Estimates, from a fitted model

# ML-estimated coefficient of linear thermal expansion [10⁻⁶ K⁻¹]; ML-estimated volume per atom [Å³/atom]; ML-estimated characteristic Debye temperature [K]; ML-estimated Hill shear modulus [GPa]
Sn0.3B5.7P 5.1 9.4 1055 180
SnP₂ 12 21 308 34.2
Hf₃Si₀.₆Ge₀.₄C₂ 7.8 14.3 440 128
LiMn₆B₂Al₂N₃ 13 10.3 582 91
Pt₀.₁Co₀.₉O 11 9.9 460 69
cerium(IV) germanate 5.9 12.7 438 64
TbZn₂PN₄ 7.3 11.7 499 82
Zn₂GeS₄ 8 21 317 26.6
Zn0.84Cd0.16Te 8 29 209 21.3
NaErZr₂O₆ 9 12.8 514 82
Ta2IrC 6.0 13.6 315 134
Al6PbO10 4.9 12.4 526 53
Cs₀.₀₆K₀.₉₄Br 40 37 163 7.4
Al2Ge2Pb2O9 7.1 13.4 362 43.7
Fe₂N₀.₆₅₈C₀.₂₅₁₅Hf₀.₀₁₀₅ 17 9.9 453 75
ZrSn 10 22 294 51
Sr₀.₈Ca₀.₂CO₃ 22 12.7 417 30.9
SiZn2Cr2MoO10 7.0 11.5 490 53
NbGeS₃ 12 20 286 27.8
Pb₀.₆₈Sb₀.₃₂Te 20 33 172 22.3
F₄Cr₀.₀₄Si₀.₉₆ (Pnma) 22 14.5 292 11.7
Sr₄YB₃S₁₀ (Cm) 13 23 291 21.3
Ir₀.₃Re₀.₇ 5.5 14.5 429 213
SrCaSi₂O₆ (C2/c) 10 12.9 539 55
SrLiGaF₆ 17 13.2 369 26.5
AlN0.8P0.2 4.3 12.0 807 103
Nb₃.₆Ge₀.₄ 8 17.8 305 64
MnCo₁.₈₆Fe₀.₁₄O₄ 12 10.1 482 59
Ni0.28Pt0.72 (Fm-3m) 11 14.0 286 83
KTa0.9Nb0.1O3 7.3 12.9 490 113
CsFeK₂O₃ 23 19.7 252 15.3
Ni2SnC10Br2O10 15 18.8 238 9.7